ML estimates for real and hypothetical materials:

Calculations on the In0.4375Ga0.5625As/Al0.6875Ga0.3125As heterojunction on a (001) In0.5625Al0.4375P substrate with ML-HSE06 + spin-orbit coupling (remark: this method failed a lab check) yield a CBM of the second layer relative to the first layer of 0.65 eV.

Calculations on BaMg3Mn3SeS6 (P21/c) with ML-r²SCAN and r²SCAN+rVV10 yield an electronic contribution to the dielectric constant of 5.29.

With ML-r2SCAN, we obtain for CaSi4SnS5O5 (P21212, no. 18) a low-frequency dielectric constant of 10.7.

Calculations on cubic NdPt2(110)/orthorhombic AlInN2(110) [wurtzite (10-10)] with ML-r²SCAN+rVV10 (remark: this method failed a lab check) yield a work of separation per unit area of 2.68 J/m^2.

Calculations on a (21-30)-oriented surface of Mg7Mn3Si6Ir3Ru4 (P63/mmc, no. 194) with ML-r2SCAN yield a specific surface energy of 1.71 J/m^2.

Calculations on the β-Al1.25Ga0.75O3/β-Al0.75In0.25GaO3 heterojunction on a (010) β-Al0.5Ga1.5O3 substrate with an ML model of a dielectric-dependent hybrid + spin-orbit coupling (remark: this method failed a lab check) yield a VBM of the first layer relative to the second layer of -0.10 eV.

Calculations on a (0 1 3)-oriented surface of Nb3Mo (Immm, no. 71) with ML-r2SCAN yield a work function Φ of 3.78 eV.

With ML-r²SCAN+rVV10 with HSE06 band edges, we obtain for the cubic Rb2Se(110)/orthorhombic As2O5(100) heterojunction a VBM of the film relative to the substrate of 2.83 eV.

With an ML model of a learned potential, we obtain for Ti19.9Si9.1Ta5.9O50.2N15 glass a density of 4.56 g/cm3.

Calculations on Th16Se31 (P3m1, no. 156) with ML-r2SCAN yield an E_f of -1.99 eV atom⁻¹.

With ML-r²SCAN+rVV10, we obtain for orthorhombic TiGe2(111)/tetragonal MgTa2O6(101) (remark: this method failed a lab check) a work of separation per unit area of 0.72 J/m^2.

With an ML model of a learned potential, we obtain for GeSbSeS glass (atomic ratio Ge:Sb:Se:S = 9:34:46:11) a density of 4.79 g/cm3.